Machine-learning estimates, not calculations

When a tetragonal BaTiO3 (210)/cubic BaSnO3 (110) stack is calculated with estimated r2SCAN+rVV10, the separation work is 1.67 J/m^2. We ran estimated r2SCAN+rVV10 on a hexagonal Hf (10-11)/cubic K2SiF6 (111) stack (remark: this method failed a lab check: work of separation) and found that its separation work is 0.44 J/m^2.